{"formula": "MoNi₃/6H-SiC(0001)", "xc": "ML-r²SCAN with HSE06 band edges", "remark": "this method failed a lab check", "n-SBH [eV]": 1.3}
{"formula": "Tl₂Zn₅Te₈", "sg": "I-4m2, #119", "case": "neutral missing Zn atom (v_Zn), Zn-rich", "xc": "ML-r²SCAN+rVV10", "formation enthalpy [eV]": 1.9}
{"formula": "BaScAlS4", "sg": "P-62c", "xc": "ML-r²SCAN and r²SCAN+rVV10", "low-frequency dielectric constant": 12}
{"formula": "Zr₂Si/BeTe(001)", "xc": "ML-r²SCAN", "interface energy per unit area [J m-2]": 0.6}
{"formula": "Tl₃InSbAu₅S₅", "sg": "Imma, #74", "xc": "ML-r²SCAN", "G [GPa]": 9}
{"formula": "Zr₂ScHfRe₆Os₂", "sg": "P3m1, #156", "case": "(10-10) facet", "xc": "ML-PBEsol", "specific surface energy [J m-2]": 2.9}
{"formula": "amorphous cobalt-lutetium-phosphorus-carbon (70 at.% Co, 7 at.% Lu, 15 at.% P and 8 at.% C)", "xc": "ML-r²SCAN", "remark": "a learned potential made the glass", "volumetric mass density [g cm⁻³]": 8.6}
{"formula": "Br in Mo at 600 K", "xc": "ML-r²SCAN", "ΔG_seg (bulk → GB) [eV]": -1.7}